Ta$_2$CuLaO$_7$I (P4/mmm, tetragonal) was studied in ML-r2SCAN+U, where its formation energy from the elements equals -2.8 eV atom⁻¹.